Machine-learning estimates, not calculations

With estimated r2SCAN, we obtain for Fe interstitial in the +1 charge state in AlN (P63mc) (wurtzite) an energy barrier for diffusion (excluding formation) of 1.22 eV.

Calculations on the interstitial Pt atom in charge state +1 in InP (zinc-blende) with surrogate r2SCAN yield a migration barrier of 0.64 eV.

With estimated HSE06, we obtain for interstitially diffusing Cr in the +1 charge state in silicon a rate-limiting migration barrier of 0.78 eV.

With ML-estimated r2SCAN, we obtain for As atom at an interstitial site in charge state 0 in SiC (P63mc) (4H) a rate-limiting migration barrier of 1.48 eV.

With surrogate r2SCAN, we obtain for the +1 state of Sb in interstitial configuration in Sc2O3 (bixbyite) a diffusion barrier of 1.17 eV.

With ML-estimated HSE06, we obtain for the Sn interstitial in charge state -1 in SiGe (ordered zinc-blende) an activation energy for migration of 1.12 eV.

Calculations on Ru_i in the +2 charge state in bulk 2H-WSe2 with surrogate r2SCAN yield a migration enthalpy of 1.54 eV.

With ML-r2SCAN, we obtain for the Si_Ga-V_Ga pair [-2] in zinc-blende GaP a diffusion barrier of 2.49 eV.

With estimated r2SCAN, we obtain for substitutional Li on the Ga sublattice diffusing with a Ga vacancy in the -5 charge state in wurtzite GaN a migration barrier of 1.87 eV.

Calculations on the Ti interstitial [+4] in Cu2O (cuprite) with ML-r2SCAN yield a rate-limiting migration barrier of 0.88 eV.

Calculations on interstitially diffusing Ag in charge state +2 in bixbyite In2O3 with surrogate HSE06 yield an activation energy for migration of 0.82 eV.

Calculations on Bi(Ag) diffusing via V(Ag) in Ag (fcc) with ML-estimated r2SCAN yield a rate-limiting migration barrier of 0.76 eV.